Estimates for ideal, clean interfaces

Zr(10-11) (P6<sub>3</sub>/mmc) on a ScGe(001) (Cmcm) substrate | surrogate r2SCAN+rVV10 | work of separation: 2.71 J/m2
LuPd(110) (Pm-3m) on a SrCN<sub>2</sub>(11-20) (R-3m) substrate | surrogate r2SCAN+rVV10 (remark: this method failed a lab check: work of separation) | work of separation: 1.16 J/m2
MgAu(100) (Pm-3m) on a Li<sub>3</sub>Sb(111) (Fm-3m) substrate | surrogate r2SCAN+rVV10 (remark: this method failed a lab check: work of separation) | work of separation: 1.27 J/m2
CoSi<sub>2</sub>(111)/Be(0001) interface | surrogate r2SCAN+rVV10 (remark: this method has passed no lab check, and failed one on pairs that react) | work of separation: 2.55 J/m2
TaN(100) (Fm-3m) on a Ni<sub>3</sub>Se<sub>2</sub>(01-12) (R32) substrate | surrogate r2SCAN+rVV10 | work of separation: 1 J/m2
In(110) (I4/mmm) on a NbP(103) (I4<sub>1</sub>md) substrate | surrogate r2SCAN+rVV10 | work of separation: 1.52 J/m2
BaMg<sub>2</sub>As<sub>2</sub>(0001) (P-3m1) on a Mg<sub>3</sub>Sb<sub>2</sub>(0001) (P-3m1) substrate | surrogate r2SCAN+rVV10 | work of separation: 1.51 J/m2
Pmmn Cu3Al(021) on I41/amd Sn(110) | surrogate r2SCAN+rVV10 | work of separation: 1.84 J/m2
ZrSiSe(001) (P4/nmm) on a VRh<sub>3</sub>(100) (Pm-3m) substrate | surrogate r2SCAN+rVV10 | work of separation: 2.46 J/m2
NbAs(001) (I4<sub>1</sub>md) on a NdS<sub>2</sub>(100) (P2<sub>1</sub>/c) substrate | surrogate r2SCAN+rVV10 (remark: this method failed a lab check: work of separation) | work of separation: 1.98 J/m2
MgB<sub>2</sub>(10-11) (P6/mmm) on an Y<sub>3</sub>Ge<sub>4</sub>(001) (Cmcm) substrate | surrogate r2SCAN+rVV10 | work of separation: 1.8 J/m2
TaSi<sub>2</sub>(0001) (P6<sub>4</sub>22) on a Ge(111) (Fd-3m) substrate | surrogate r2SCAN+rVV10 (remark: this method failed a lab check: work of separation) | work of separation: 2.23 J/m2
YGa<sub>2</sub>(10-11) (P6/mmm) on a Ru<sub>5</sub>Si<sub>3</sub>(010) (Pbam) substrate | surrogate r2SCAN+rVV10 | work of separation: 3.29 J/m2
PtIn<sub>2</sub>(111) (Fm-3m) on a Ti<sub>4</sub>O<sub>5</sub>(101) (I4/m) substrate | surrogate r2SCAN+rVV10 | work of separation: 2.52 J/m2
P63/mmc CuScO2(11-20) on I-4 ZnIn2Se4(100) | surrogate r2SCAN+rVV10 | work of separation: 0.61 J/m2
Ti<sub>8</sub>Se<sub>3</sub>(001) (C2/m) on a NiSi(011) (Pnma) substrate | surrogate r2SCAN+rVV10 | work of separation: 2.94 J/m2
TmIn<sub>3</sub>(100) (Pm-3m) on a Pd<sub>4</sub>S(001) (P-42<sub>1</sub>c) substrate | surrogate r2SCAN+rVV10 | work of separation: 3.54 J/m2
ScB<sub>2</sub>(10-11) (P6/mmm) on a NbN(10-11) (P-6m2) substrate | surrogate r2SCAN+rVV10 | work of separation: 2.98 J/m2
LiTl(110) (Pm-3m) on a DyH<sub>2</sub>(110) (Fm-3m) substrate | surrogate r2SCAN+rVV10 | work of separation: 1.02 J/m2
LaGaO<sub>3</sub>(100) (Pnma) on a DyNiSb(110) (F-43m) substrate | surrogate r2SCAN+rVV10 | work of separation: 1.46 J/m2
TaB<sub>2</sub>(0001) (P6/mmm) on a Sn(100) (I4<sub>1</sub>/amd) substrate | surrogate r2SCAN+rVV10 | work of separation: 3.2 J/m2
Y(0001) on HfGeO4(001) (scheelite structure) | surrogate r2SCAN+rVV10 (remark: this method failed a lab check: a work of adhesion's change between two substrates) | work of separation: 3.65 J/m2
R-3m CuInO2(01-12) on P212121 BeO2H2(001) | surrogate r2SCAN+rVV10 | work of separation: 0.82 J/m2
LaH<sub>2</sub>(110) (Fm-3m) on a NdPdBi(110) (F-43m) substrate | surrogate r2SCAN+rVV10 (remark: this method failed a lab check: work of separation) | work of separation: 1.43 J/m2